Machine-learning estimates, not calculations

Compound  Symmetry  Case  Method  E_b (energy released on pairing) for neutral pair from neutral constituents [eV]
Si2N2O  Cmc21  B on Si's site next to Lu on Si's site  ML-predicted HSE06  1.3